Machine-learning estimates, not calculations

crystal, symmetry, system, theory, result
4H-SiC, -, O at a C site beside Ge substituting for C, ML-estimated HSE06, binding energy for Ge_C(0) + O_C(0) → Ge_C–O_C(0) 0.92 eV
wurtzite AlN, -, Fe atom at an interstitial site next to a N_i interstitial, surrogate HSE06, association energy for Fe_i(0) + N_i(-1) + e⁻ → Fe_i–N_i(-2) 1.8 eV
rock-salt MgO, -, Al on Mg's site next to Zn on Mg's site, ML-predicted HSE06, binding energy associated with Al_Mg(+1) + Zn_Mg(-1) → Al_Mg–Zn_Mg(0) 0.54 eV
low quartz (SiO2), -, substitutional As on the O sublattice paired with substitutional C on the O sublattice, surrogate HSE06, E_B (neutral) 2.96 eV
α-Al2O3, -, 1NN complex of a single Mn interstitial with one Si atom in place of a host Al atom, estimated HSE06, binding energy associated with Si_Al(+1) + Mn_i(+3) → Si_Al–Mn_i(+4) -0.99 eV
diamond cubic Si, "Fd-3m, #227", vanadium interstitial adjacent to Cd at a substitutional site, surrogate HSE06 hybrid DFT, "pair binding energy (neutral pair from neutral constituents, energy released on pairing) 2.25 eV"
ZB GaAs, -, substitutional Si on the Ga sublattice beside Al at a Ga site, surrogate HSE06, "complex binding energy, Al_Ga(0) + Si_Ga(+1) → Al_Ga–Si_Ga(+1) -0.02 eV"
"Hf0.5Zr0.5O2 in hafnia's polar orthorhombic form, with Hf and Zr in alternate (001) planes", -, silver replacing a zirconium atom paired with yttrium on the zirconium site, ML-estimated HSE06, binding energy associated with Ag_Zr(0) + Y_Zr(-1) → Ag_Zr–Y_Zr(-1) 0.46 eV
monoclinic ZrO2, -, interstitial Mn and one Mg atom in place of a host Zr atom side by side, surrogate HSE06, "complex binding energy, Mg_Zr(-2) + Mn_i(0) → Mg_Zr–Mn_i(-2) 0.52 eV"
InGaZnO4, P2/m, "nearest-neighbour configuration of Al occupying one Zn site and O on the In sublattice, an ordered alloy", estimated HSE06, binding energy for Al_Zn(+1) + O_In(+2) → Al_Zn–O_In(+3) -0.41 eV
monoclinic HfO2, -, nearest-neighbor pair of Y in place of one Hf atom and P at an O site, ML-HSE06, reaction energy gain for P_O(+3) + Y_Hf(-1) → P_O–Y_Hf(+2) 1.01 eV
wurtzite GaN, -, complex of a Mn_Ga substitution and an yttrium atom occupying a gallium site, surrogate HSE06, Fermi-level-dependent binding energy at mid-gap 0.24 eV
rutile GeO2, P42/mnm, P at a site normally held by Ge directly beside a single Ca atom replacing Ge, ML-estimated HSE06, fixed-charge binding energy (q = +2) 0.59 eV
monoclinic Ga₂O₃, -, complex formed by vanadium at an interstitial site and chlorine at an interstitial site, ML-predicted HSE06, binding energy of the complex for Clᵢ (q = +1) + vanadiumᵢ (q = +2) -> (Clᵢ-vanadiumᵢ) (q = +3) (positive if bound) -0.25 eV
c-BN, -, Cr atom at an interstitial site beside substitutional Y on the B sublattice, ML-predicted HSE06, pair binding energy at total charge +1 0.71 eV
zinc-blende InP, F-43m, nearest-neighbor pair of a tin atom occupying an indium site and a Ga_P substitution, estimated HSE06, binding energy associated with Ga_P(-1) + Sn_In(+1) → Ga_P–Sn_In(0) 0.73 eV